ML-HSE gives Br on O's site in Hf3O3N2 (space group Cm) (remark: further charges may be stable) a (+1/0) CTL above the VBM of 3.69 eV.
ML-HSE predicts that a Ca atom occupying an Ag lattice site (Ca_Ag) in BaAgTeF (space group #129) (remark: further charges may be stable) has a (+1/0) CTL above the VBM of 2.25 eV.
ML-r2SCAN+rVV10 with HSE06 band edges predicts that a Sb atom occupying a Ge lattice site (Sb_Ge) in Li2CdGeTeS3 (space group #8) (remark: further charges may be stable) has a (+1/0) CTL above the VBM of 1.27 eV.
ML-r2SCAN+rVV10 with HSE06 band edges predicts that Cl on O's site in Sc2SnO5 (space group P-1) (remark: further charges may be stable) has a (+1/0) CTL above the VBM of 4.29 eV.
ML-r2SCAN with HSE06 band edges predicts that a La antisite on the Cd site (La_Cd) in La3CdAlS7 (space group #173) (remark: further charges may be stable) has a (+1/0) CTL above the VBM of 2.80 eV.
ML-HSE gives F on O's site in LuMo2SbO9 (space group C2/c) (remark: further charges may be stable) a (+1/0) CTL above the VBM of 2.82 eV.
ML-r2SCAN+rVV10 with HSE06 band edges gives a native Y interstitial (Y_i) in YSb7Se12 (space group #12) (remark: further charges may be stable) a (+1/0) CTL above the VBM of 0.80 eV.
ML-r2SCAN+rVV10 with HSE06 band edges predicts that a Cd antisite on the Ag site (Cd_Ag) in AgCuCdSiSe4 (space group #82) (remark: further charges may be stable) has a (+1/0) CTL above the VBM of 1.34 eV.
ML-HSE gives a vacant Sb site (Vac_Sb) in tricesium antimonide (Cs3Sb) (space group #194) (remark: further charges may be stable) a (+1/0) CTL above the VBM of 0.73 eV.
ML-r2SCAN+rVV10 with HSE06 band edges gives a F atom occupying a S lattice site (F_S) in beryllium monosulfide (BeS) (space group #44) (remark: further charges may be stable) a (+1/0) CTL above the VBM of 3.39 eV.
ML-r2SCAN+rVV10 with HSE06 band edges gives a Ge atom occupying a La lattice site (Ge_La) in dilanthanum tritelluride (La2Te3) (space group #12) (remark: further charges may be stable) a (+1/0) CTL above the VBM of 0.39 eV.
ML-HSE predicts that a Cu atom occupying a Mg lattice site (Cu_Mg) in magnesium monoxide (MgO) (space group #225) (remark: further charges may be stable) has a (+1/0) CTL above the VBM of 1.33 eV.
ML-r2SCAN with HSE06 band edges gives Sb on Ge's site in GeO2 (space group P3121) (remark: further charges may be stable) a (+1/0) CTL above the VBM of 3.92 eV.
ML-r2SCAN+rVV10 with HSE06 band edges predicts that a Gd atom occupying a Zn lattice site (Gd_Zn) in Zn3In2Se6 (space group #146) (remark: further charges may be stable; 4f levels left out) has a (+1/0) CTL above the VBM of 1.82 eV.
ML-DD-RSH-CAM predicts that a native Ag interstitial (Ag_i) in TlAgMgF6 (space group #102) (remark: further charges may be stable) has a (+1/0) CTL above the VBM of 4.39 eV.
ML-HSE predicts that F on O's site in CaO2 (space group Pnma) (remark: further charges may be stable) has a (+1/0) CTL above the VBM of 0.72 eV.
ML-HSE gives interstitial La in Sr2LaPaN4 (space group P2/m) (remark: further charges may be stable) a (+1/0) CTL above the VBM of 1.62 eV.
ML-r2SCAN with HSE06 band edges gives interstitial O in BaWO4 (space group P4/nbm) (remark: further charges may be stable) a (+1/0) CTL above the VBM of 1.23 eV.
ML-r2SCAN with HSE06 band edges predicts that Ba on Rb's site in RbCu2VS4 (space group Ama2) (remark: further charges may be stable) has a (+1/0) CTL above the VBM of 1.49 eV.
ML-HSE predicts that a N atom occupying a Ge lattice site (N_Ge) in germanium(II) telluride (GeTe) (space group #160) (remark: further charges may be stable) has a (+1/0) CTL above the VBM of 0.10 eV.
ML-HSE predicts that Mg on Na's site in Na3VO3S (space group P21/m) (remark: further charges may be stable) has a (+1/0) CTL above the VBM of 3.05 eV.
ML-HSE predicts that a C atom occupying an As lattice site (C_As) in ordered Cs0.5Rb0.5Li2As (space group #25) (remark: further charges may be stable) has a (+1/0) CTL above the VBM of 0.40 eV.
ML-HSE gives a native H interstitial (H_i) in FrRb2B13H16 (space group #137) (remark: further charges may be stable) a (+1/0) CTL above the VBM of 3.68 eV.
ML-r2SCAN+rVV10 with HSE06 band edges gives an Al atom occupying a Zn lattice site (Al_Zn) in ordered ZnTe0.25Se0.75 (space group #215) (remark: further charges may be stable) a (+1/0) CTL above the VBM of 2.10 eV.
ML-r2SCAN with HSE06 band edges gives a native Sr interstitial (Sr_i) in ordered Sr0.5Ca0.5F2 (space group #174) (remark: further charges may be stable) a (+1/0) CTL above the VBM of 8.47 eV.
ML-DD-RSH-CAM gives a N atom occupying an O lattice site (N_O) in CaHfGeO5 (space group #15) (remark: further charges may be stable) a (+1/0) CTL above the VBM of 3.13 eV.
ML-r2SCAN with HSE06 band edges predicts that a Fe atom occupying a Zn lattice site (Fe_Zn) in ordered ZnSe0.75S0.25 (space group #215) (remark: further charges may be stable) has a (+1/0) CTL above the VBM of 0.69 eV.
ML-HSE gives La on Ba's site in BaSi(PO4)2 (space group C2/m) (remark: further charges may be stable) a (+1/0) CTL above the VBM of 5.87 eV.
ML-r2SCAN with HSE06 band edges predicts that Al on C's site in Y4C7 (space group P21/c) (remark: further charges may be stable) has a (+1/0) CTL above the VBM of 0.35 eV.
ML-r2SCAN with HSE06 band edges predicts that a native O interstitial (O_i) in Zn4O(AsO4)2 (space group #14) (remark: further charges may be stable) has a (+1/0) CTL above the VBM of 1.11 eV.
ML-r2SCAN with HSE06 band edges predicts that a native Ga interstitial (Ga_i) in Ga3O3N (space group #166) (remark: further charges may be stable) has a (+1/0) CTL above the VBM of 3.63 eV.
ML-HSE predicts that F on Se's site in Ag2In2Se3S (space group C2) (remark: further charges may be stable) has a (+1/0) CTL above the VBM of 1.15 eV.